ML-DFT-r2SCAN predicts that double perovskite NdO6SbSr2 has an effective hole mass of 5.0 m_e.
ML-r²SCAN with HSE06 band edges predicts that the interface between TiCu and InP(001) (remark: this method failed a lab check) has an electron Schottky barrier of 0.26 eV.
ML-DFT-HSE06 predicts that a fluorine atom occupying a sulfur lattice site in tungsten disulphide (WS2) (No. 194) (remark: further charges may be stable) has a (+/0) CTL above the VBM of 0.69 eV.
ML-r²SCAN+rVV10 with HSE06 band edges gives R-3c TeO3(10-11) on Pnma CsPbBr3(010) a valence band lineup (TeO3 measured from CsPbBr3) of -3.15 eV.
ML-r²SCAN with hybrid band edges predicts that amorphous Ba0.7La0.3O1.15 on GaSb (remark: a learned potential made the glass; this method failed a lab check) has an electron injection barrier of 1.51 eV.
ML-r²SCAN+rVV10 with HSE06 band edges gives 1L WSSe (S side down) in contact with Ti2CCl2 (remark: this method failed a lab check) an electron Schottky barrier of 0.72 eV.
ML-DFT-r2SCAN gives the Ti host with Zr solute at T = 500 K a ΔG_seg (bulk → GB) of -0.17 eV.
ML-DFT-r2SCAN gives As8CoRu3 (No. 136) (remark: without LO-TO splitting) a highest-frequency Γ mode without LO–TO splitting of 308 cm^-1.